| Compound | Theory | Remark | Result |
|---|---|---|---|
| amorphous B72Al20Mg8 oxide | ML-r²SCAN with HSE06's shift | a learned potential made the glass; this method failed a lab check | estimated Tauc bandgap E_g 7.30 eV |
| bcc Li(110) grown on cubic Cu3Au(100) | ML-r²SCAN+rVV10 | this method failed a lab check | interface separation energy 2.33 J/m^2 |